La₃Ni₂ZnIn₃ (P-62m) / ML-r2SCAN / Debye temperature TD: 241 K